Estimated by a model fitted to DFT

SiC (F-43m), Au migration by the interstitial mechanism, 3C, charge -1 by ML-estimated r2SCAN meta-GGA → migration barrier 1.96 eV
calcium fluoride (CaF₂) (Fm3̄m), migration of the Pd interstitial, fluorite-type, +2 charge state by ML-r2SCAN meta-GGA → migration barrier 2.17 eV
Al2O3 (C2/m), Cu migration by the vacancy mechanism, θ-phase, on Al's site, paired with a vacancy of Al, charge -4 by ML-predicted r2SCAN meta-GGA → migration barrier 2.21 eV
La2O3 (P-3m1), As migration by the interstitial mechanism, hexagonal, charge +1 by ML-estimated r2SCAN meta-GGA → migration barrier 1.03 eV
aluminum nitride (AlN) (P6₃mc), migration of the Mo interstitial, wurtzite, neutral by ML-r2SCAN meta-GGA → migration barrier 2.34 eV
GeSi (F4̄3m), migration of the Pd interstitial, ordered zinc-blende, +1 charge state by surrogate r2SCAN meta-GGA → migration barrier 0.31 eV
zirconium silicate (ZrSiO₄) (I4₁/amd), migration of the N interstitial, zircon-type, +1 charge state by estimated r2SCAN meta-GGA → migration barrier 1.84 eV
gallium(III) oxide (Ga₂O₃) (C2/m), migration of the W interstitial, β-phase, +3 charge state by ML-estimated HSE06 hybrid DFT → migration barrier 1.45 eV
titanium dioxide (TiO₂) (P4₂/mnm), migration of the Bi interstitial, rutile, +5 charge state by estimated r2SCAN meta-GGA → migration barrier 1.73 eV
yttria (Y₂O₃) (Ia3̄), vacancy-assisted diffusion of substitutional Cu on Y sites, bixbyite, -4 charge state by estimated HSE06 hybrid DFT → migration barrier 2.39 eV
cadmium telluride (CdTe) (F4̄3m), vacancy-assisted diffusion of substitutional Ca on Cd sites, zinc-blende, -2 charge state by ML-estimated HSE06 hybrid DFT → migration barrier 1.32 eV
YOF (R-3m), B migration by the vacancy mechanism, rhombohedral, on Y's site, paired with a vacancy of Y, charge -3 by ML-predicted r2SCAN meta-GGA → migration barrier 2.35 eV
YAG (Y₃Al₅O₁₂) (Ia3̄d), migration of the I interstitial, garnet, +1 charge state by surrogate HSE06 hybrid DFT → migration barrier 1.09 eV
hafnium silicate (HfSiO₄) (I4₁/amd), migration of the Co interstitial, zircon-type, +2 charge state by ML-HSE06 hybrid DFT → migration barrier 0.59 eV
germanium (Ge) (Fd3̄m), migration of the Au interstitial, diamond-cubic, -1 charge state by surrogate r2SCAN meta-GGA → migration barrier 0.53 eV
titanium disilicide (TiSi₂) (Fddd), vacancy-assisted diffusion of substitutional C on Si sites, C54 by ML-predicted r2SCAN meta-GGA → migration barrier 1.03 eV
gallium arsenide (GaAs) (F4̄3m), migration of the C interstitial, zinc-blende, -2 charge state by ML-r2SCAN meta-GGA → migration barrier 1.02 eV
TaC (Fm-3m), S migration by the vacancy mechanism, rock-salt, on Ta's site, paired with a vacancy of Ta by ML-estimated r2SCAN meta-GGA → migration barrier 4.75 eV
copper(I) oxide (Cu₂O) (Pn3̄m), migration of the N interstitial, cuprite, +3 charge state by ML-r2SCAN meta-GGA → migration barrier 0.92 eV